According to an ML model of a learned potential, SiAlON glass (35.4 at.% Si, 1.9 at.% Al, 40.8 at.% O and 21.9 at.% N) has a mass density (ρ) of 2.59 g/cm3. According to ML-r²SCAN with hybrid band edges, GaN with an a-Al0.6Sr0.4O1.3 overlayer (remark: a learned potential made the glass; this method failed a lab check) has a conduction band discontinuity (Al0.6Sr0.4O1.3 minus GaN) of 2.11 eV. At the ML-r²SCAN+U level, Ni4MoO5 (I4/m) shows a formation energy per atom of -1.17 eV atom⁻¹. At the ML-DFT-r2SCAN level, the Vac_O⁰ defect in LiLuTi2O6 (Pmn2_1, #31) (in the oxygen-rich limit) shows a defect formation enthalpy ΔHf of 5.88 eV. At the ML-DFT-r2SCAN level, In3As2 (P4/m, #83) shows a compression modulus of 41.7 GPa. At the ML model of the study of adsorption in HSE06 (starting from r²SCAN's structures) level, a (102)-oriented KNaSeO4 surface (I-4, #82) shows a HSE06 ΔE_ads(S) of 1.16 eV. At the ML-DFT-HSE06 level, Sr4Ga6O13 (I-43m, #217) shows an estimated band-gap energy of 4.28 eV. According to ML-DFT-HSE06, a (110)-oriented CsKUPaS3N3 surface (P4/mmm, #123) (from the bulk band edges) has an ionization potential of 4.57 eV.